Rough figures, taken from calculations and perturbed at random

zinc-blende GaAs (F-43m), substitutional In on the Ga sublattice paired with N in place of one As atom / approximate HSE06 / binding energy (attraction positive) for In_Ga(0) + N_As(0) → In_Ga–N_As(0) 0.28 eV
bixbyite Sc2O3, nearest-neighbor pair of an extra, interstitial hydrogen atom and silicon in place of one scandium atom / approximate HSE06 / binding energy of the pair in charge state 0 0.66 eV